Estimates, from a fitted model

# ML-estimated band gap [electronvolts]; ML-estimated bulk modulus [GPa]
BiI0.19Br0.81 = 0.25, 20.1
Ga0.16In0.84P = 1.6, 71
NdV2BO8 = 3.2, 98
Nd4Fe2O9 = 2.5, 139
RbInAg4Se3S = 1.3, 37.8
Sc2ZnSeO3 = 2.8, 132
Pb2CaO2F2 = 3.6, 38.6
CaTaV3O11 = 2.4, 67
Y4Ti(SO)4 = 1.0, 96
Be2SrBi2 = 0.33, 48.7
Cs2ReBr6 = 2.1, 12.8
In2FeO4 = 2.0, 164
Rb1.44Ti5.5Mn2.5O16 = 1.9, 134
K4IrO4 = 1.0, 36.0
Ti6Ag2O13 = 2.7, 145
EuIn2O4 = 2.2, 151